# Approximate values from a learned model (not simulated directly)

amorphous InTeSe (atomic ratio In:Te:Se = 13:53:34) / ML-r2SCAN+rVV10 (remark: a learned potential made the glass) / formation energy relative to the pure elements -0.1 eV atom⁻¹
DyInB4As10Ir13 (R3m) / ML-DFT-r2SCAN (remark: without LO-TO splitting) / highest Γ-point phonon frequency 613 cm⁻¹
ZnS (F-43m), neutral S vacancy, S-rich / ML-r2SCAN+rVV10 / formation energy 4.1 eV
Sr2BrGaCl6 (Fm-3m), (100) surface plane / ML-DFT-r2SCAN / VBM depth below vacuum 7.3 eV
Sr4Li2Si2BS8 (C222) / ML-DFT-r2SCAN / clamped-ion permittivity ε∞ computed with the r2SCAN functional 5.0
C14H12BF2NO2 (Cc) / ML-r2SCAN+rVV10 / hole effective mass 8 m₀
hexagonal magnesium(0001) on tetragonal SmSF(001) / ML-r2SCAN+rVV10 (remark: this method failed a lab check) / work of separation 0.7 J/m2
amorphous FeBC (atomic ratio Fe:B:C = 87:10:3) / ML-DFT-r2SCAN (remark: a learned potential made the glass) / ρ 7.5 g/cm^3
YSnSb (F-43m), (100) surface plane / ML-r2SCAN+rVV10 / work function 4.2 eV
C12H15IN2O2S (P-1) / ML-r2SCAN+rVV10 / enthalpy of formation -0.1 eV atom⁻¹
CaV4Cu12Bi9O29 (P-1) / ML-DFT-r2SCAN (remark: without LO-TO splitting) / highest Γ-point phonon frequency 759 cm⁻¹
ZrRuB4 (Cmmm) / ML-DFT-r2SCAN / plasma energy ħω_p 4.1 eV